Neural-network predictions for possibly hypothetical materials (not simulated directly).

formula; space group; case; method; remark; result
LiBr(100) on Cu2ZnGeSe4(001); -; -; ML-r²SCAN+rVV10 with HSE06 band edges; -; valence band offset of LiBr with respect to Cu2ZnGeSe4 -2.49 eV
La3Sc5Si24Ni15Ir6; P-1; -; ML-r2SCAN; -; formation energy from the elements -0.79 eV/atom
La-Ir-Zn compound La2IrZn; P2_1/m; -; ML-r2SCAN; -; estimated energy gap 0.00 eV
YScO3(100) on BaO2(001); -; -; ML-r²SCAN+rVV10; this method failed a lab check; interface separation energy 0.76 J/m2
bilayer Bi2SeS2; -; -; ML-r²SCAN+rVV10; this method failed a lab check; separation work 0.273 J/m2
full-Heusler Fe2TaGa; -; (210) slab; ML-r2SCAN; -; work function 4.15 eV
Y6Sc2Al3Zn7Ag6; P-3m1; -; ML-r2SCAN; -; formation energy from the elements -0.36 eV/atom
V(110) in contact with fluorite-type PbF2(111); -; -; ML-r²SCAN+rVV10 with HSE06 band edges; -; Schottky barrier Φn 2.16 eV
BaAuGaSe3; C2/m; As on Se's site, in the growth that favours it most; ML-r²SCAN with HSE06 band edges; further charges may be stable; E_form (EF at midgap) 1.11 eV
film of Mo3Ga on HfO2, interfacial oxygen 7 nm⁻²; -; -; ML-r2SCAN; "a learned potential made the glass; this method failed a lab check"; effective work function (EWF) 4.56 eV
chromium ruthenium carbide (CrRu3C); Pm-3m; (110) slab; ML-r2SCAN; -; work function 4.32 eV
Al4C2SeS; P-1; P_{Se} center; ML-r²SCAN+rVV10 with HSE06 band edges; further charges may be stable; (0/-1) charge transition level above the VBM 0.77 eV